{"formula": "amorphous Te-Ge-Se-Ga (18 at.% Ge, 16 at.% Se and 12 at.% Ga, balance Te)", "xc": "ML-r2SCAN+D3", "remark": "a learned potential made the glass", "estimated bandgap without tail states [eV]": 1.05}
{"formula": "C12H24Br2N6S3Zn", "sg": "R3", "xc": "ML-DD-r2SCANH with spin-orbit coupling", "estimated VBM–CBM gap [eV]": 6.62}
{"formula": "Sr3Ga2O6", "sg": "R3c", "case": "(11-20) surface", "xc": "ML-r2SCAN+U", "surface energy γ [J m-2]": 1.04}
{"formula": "yttrium", "sg": "#194", "case": "dilute Fe solute", "xc": "ML-r²SCAN", "heat of solution with respect to the pure elemental solute [eV]": 1.19}
{"formula": "Rb2CoNp3O12", "sg": "R-3m", "case": "temperature: 300", "xc": "ML-r2SCAN+rVV10", "directionally averaged lattice thermal conductivity κ_l at 300 K for a monoisotopic composition (Peierls–Boltzmann equation, r2SCAN) [W m-1 K-1]": 2.40}
{"formula": "Au3WV3Ta3Li3(1 3 0) surface", "sg": "#63", "xc": "ML-r2SCAN+rVV10", "surface energy γ [J m-2]": 2.13}
{"formula": "In0.5625Al0.1875Ga0.25As/In0.25Ga0.75As0.0625Sb0.9375 interface on a (001) InP substrate", "xc": "ML-HSE06 with spin–orbit coupling", "remark": "this method failed a lab check", "E_v(first layer) - E_v(second layer) [eV]": -1.00}
{"formula": "AlAg2Ca(2 0 1) surface", "sg": "#62", "xc": "ML-r²SCAN", "surface energy γ [J m-2]": 0.93}
{"formula": "P2TeS8(1 0 1) surface", "sg": "#12", "case": "from the bulk band edges", "xc": "ML-r2SCAN+rVV10", "ionization potential [eV]": 5.85}
{"formula": "SiGe3P4Se4", "sg": "#52", "case": "carriers: electrons", "xc": "ML-HSE06 with spin-orbit coupling where it matters, over all directions", "average electron effective mass [mₑ]": 0.63}
{"formula": "Ga2Se5", "sg": "#34", "xc": "ML-G0W0 with spin-orbit coupling", "estimated VBM–CBM gap [eV]": 2.24}
{"formula": "a-SiO2/a-HfO2 heterostructure with a ternary oxide interlayer of 50 cation% Ta and 50 cation% Y", "xc": "ML-r²SCAN", "remark": "a learned potential made the glass; this method failed a lab check; the HfO2 is largely crystalline", "Vth change [V]": -0.194}
{"formula": "CaMn3Tc4O12", "sg": "P2/m", "xc": "ML-HSE", "estimated VBM–CBM gap [eV]": 1.63}
{"formula": "Mg3Pd2In4", "sg": "P42/nmc", "xc": "ML-r²SCAN", "E_f [eV/atom]": -0.38}
{"formula": "interface between Ni (111) and rock salt-structured NaF (001)", "xc": "ML-r2SCAN+rVV10 with HSE06 band edges", "electron barrier height [eV]": 4.02}
{"formula": "InSrGe4N7", "sg": "#186", "xc": "ML-HSE", "estimated VBM–CBM gap [eV]": 2.75}
{"formula": "GaInY2La2O", "sg": "#123", "xc": "ML-r²SCAN", "shear modulus G [GPa]": 41.5}
{"formula": "Y5TeAu2", "sg": "#15", "xc": "ML-r²SCAN", "estimated VBM–CBM gap [eV]": 0.00}
{"formula": "gallium vanadate", "sg": "#152", "xc": "ML-r²SCAN", "average electron effective mass [mₑ]": 4.8}
{"formula": "Ba2Cd3F10", "sg": "P-1", "case": "at 300 K", "xc": "ML-r2SCAN+U", "κ_L (isotopically pure) [W m-1 K-1]": 1.21}
{"formula": "Ca5Si2N6", "sg": "C2/m", "case": "Li on Ca's site, in the growth that favours it most", "xc": "ML-r2SCAN with HSE06 band edges", "remark": "further charges may be stable", "formation energy with the Fermi level at midgap [eV]": 0.24}
{"formula": "C2/m ZnV2O6(001) on P6422 TaSi2(0001)", "xc": "ML-r2SCAN+rVV10", "remark": "this method failed a lab check", "work per unit area to separate the interface into two free surfaces [J m-2]": 1.73}
{"formula": "PtNi3Sc4", "sg": "#166", "xc": "ML-r²SCAN", "estimated VBM–CBM gap [eV]": 0.00}
{"formula": "Pnma Ni3B(011) on I-42d AgAlTe2(101)", "xc": "ML-r2SCAN+rVV10", "remark": "this method failed a lab check", "work per unit area to separate the interface into two free surfaces [J m-2]": 2.11}
{"formula": "CoGaO3", "sg": "#155", "case": "O vacancy diffusion, ion charge: -2, path: the easiest", "xc": "ML-HSE06 on a learned potential's paths", "barrier height for migration [eV]": 1.62}
{"formula": "NiSn2P2Pd", "sg": "#79", "xc": "ML-r²SCAN", "remark": "without LO-TO splitting", "highest phonon wavenumber at q = 0 (without LO–TO splitting) [1/cm]": 351}
{"formula": "Pt2Fe3Sc", "sg": "#164", "xc": "ML-r²SCAN", "free-carrier plasma frequency [eV]": 4.19}
{"formula": "Ir3Mg on top of SiO2", "xc": "ML-r²SCAN", "remark": "a learned potential made the glass; this method failed a lab check", "effective workfunction Φ_eff [eV]": 3.71}
{"formula": "Ir", "sg": "Fm-3m", "case": "dilute Al solute", "xc": "ML-r²SCAN", "heat of solution with respect to the pure elemental solute [eV]": -1.69}
{"formula": "InCuI4", "sg": "#12", "xc": "ML-r²SCAN", "electronic dielectric permittivity ε_el (r2SCAN meta-GGA)": 5.42}
{"formula": "ScGa3 on CdS (10-10)", "xc": "ML-r²SCAN", "interfacial energy [J m-2]": -0.47}
{"formula": "Ni9Hf2Mg(0 0 1) surface", "sg": "#123", "xc": "ML-r²SCAN", "surface energy γ [J m-2]": 2.06}